Estimates, from a fitted model

For each compound: ML-estimated band gap [eV]; ML-estimated bulk modulus [GPa]; ML-estimated energy of formation [eV/atom]; ML-estimated melting point [kelvin]
Ag₃SbSe₄ | 0.71 38.7 -0.15 849
CsVWO₆ | 2.72 56 -2.34 1247
Cu₀.₄Cd₀.₆O | 1.53 124 -1.06 1323
Ga₀.₉₆In₀.₀₄N | 3.10 194 -0.69 2166
Na₂CoFeTeO₆ (C2/m, no. 12) | 1.89 109 -1.63 1280
Tl6SeI3.88Br0.12 | 1.89 16.6 -0.57 695
Na2Al2PbS6 | 2.57 25.9 -1.13 963
Cl3P0.4As0.6 | 3.70 7.9 -0.76 269
Sb₁.₉₉As₀.₀₁Se₃ | 1.14 30.3 -0.26 860
Cd₂CoH₆O₆ | 3.23 56 -1.13 845
Cu2BaP2Se6 | 2.19 34.9 -0.64 1011
CsTmCdTe2.82Se0.18 (Cmcm) | 1.78 20.0 -1.21 1340
Hg0.9Ca0.1I2 (P42/nmc) | 2.30 15.7 -0.48 594
Ca2SmTaO6 | 4.52 145 -3.48 2549
BAs₀.₉₉O₀.₀₁ | 1.74 144 -0.16 2024
CuCo₀.₀₂Cr₁.₉₈O₄ | 1.68 158 -1.96 1866
CaGa₂S₂O₂ | 4.12 65 -1.99 1447
Li2Pb3I8 (Cm) | 2.30 15.2 -0.84 674
RbSmGeS₀.₆Se₃.₄ | 2.25 24.4 -1.35 1183
In3AgAs2Se2 | 0.50 51 -0.38 1177
Na₃WIO₄ | 4.46 30.3 -2.09 1069
Re₀.₁W₀.₉O₃ | 2.45 115 -2.12 1565
GdRhO₃ | 1.74 191 -2.45 2019
ZrTa1.99Nb0.01S7 | 0.80 39.0 -1.26 1513
Na₁.₆Ag₀.₄BeO₂ (P2₁, no. 4) | 3.17 62 -2.02 1210
Cs₄HgSe₃.₉Te₀.₁HO₀.₅ | 1.73 14.9 -0.97 744
Zr₀.₈Ti₀.₂Se₃ | 0.92 41.6 -1.23 1373
SrMg₀.₆₁Zn₁.₃₉N₂ | 1.97 108 -0.67 1595
Ca₀.₉₉₉Eu₀.₀₀₁ClI | 6.33 16.5 -2.31 1032
Sr₃B₂N₄ | 3.49 72 -1.22 1605
La₃LiSiSe₇ | 2.35 54 -1.80 1479
K₀.₅Rb₀.₅BiSe₂ | 0.95 34.7 -0.77 1076